Estimated by a model fitted to DFT

- AuZn(110) on top of hexagonal C(0001): ML-predicted r²SCAN+rVV10 work of separation 0.44 J/m²